{"formula": "Ba1 La1 Nb1 O6 Zn1", "sg": "P1, no. 1", "xc": "ML-DFT-PBEsol", "ΔH_f [eV atom⁻¹]": -2.81}